Surrogate-model predictions

{"formula": "orthorhombic SrRuO3 (010) on a cubic ZnSe (100) substrate", "xc": "estimated r2SCAN+rVV10", "remark": "this method failed a lab check: work of separation", "work of separation [J/m²]": 1.55}
{"formula": "rhombohedral PtTe (0001) on a hexagonal Sc2O2S (0001) substrate", "xc": "estimated r2SCAN+rVV10", "remark": "this method failed a lab check: work of separation", "work of separation [J/m²]": 0.31}
{"formula": "tetragonal VNi3 (001) on a rhombohedral CdCN2 (01-12) substrate", "xc": "estimated r2SCAN+rVV10", "remark": "this method failed a lab check: work of separation", "work of separation [J/m²]": 2.03}
{"formula": "C2/m TaSb2(20-1) on Fm-3m LaMg3(100)", "xc": "estimated r2SCAN+rVV10", "work of separation [J/m²]": 2.12}
{"formula": "C-terminated antiperovskite-structured Ti3AlC (111) with a Ca (111) overlayer", "xc": "estimated r2SCAN+rVV10", "remark": "this method has passed no lab check, and failed one on pairs that react", "work of separation [J/m²]": 2.59}
{"formula": "P63/mmc Ti3Al(0001) on R-3 La4Ti3O12(0001)", "xc": "estimated r2SCAN+rVV10", "remark": "this method failed a lab check: work of separation", "work of separation [J/m²]": 2.19}
{"formula": "CrB-structured TaB (101) with a Pb (001) overlayer", "xc": "estimated r2SCAN+rVV10", "remark": "this method has passed no lab check, and failed one on pairs that react", "work of separation [J/m²]": 1.87}
{"formula": "P63/mmc Co(0001) on Pm-3m Na3OCl(110)", "xc": "estimated r2SCAN+rVV10", "remark": "this method failed a lab check: work of separation", "work of separation [J/m²]": 0.6}
{"formula": "cubic VIr3 (111) on an orthorhombic Bi2MoO6 (120) substrate", "xc": "estimated r2SCAN+rVV10", "remark": "this method failed a lab check: work of separation", "work of separation [J/m²]": 1.77}
{"formula": "P63/mmc LiO(10-12) on P42/mnm TiO2(110)", "xc": "estimated r2SCAN+rVV10", "work of separation [J/m²]": 0.84}
{"formula": "hexagonal Ti2AlN (0001) on a tetragonal ZrO2 (100) substrate", "xc": "estimated r2SCAN+rVV10", "remark": "this method failed a lab check: work of separation", "work of separation [J/m²]": 2.57}
{"formula": "N-terminated TaN (0001) (tungsten carbide type) with a Ni (001) overlayer", "xc": "estimated r2SCAN+rVV10", "remark": "this method has passed no lab check, and failed one on pairs that react", "work of separation [J/m²]": 4.1}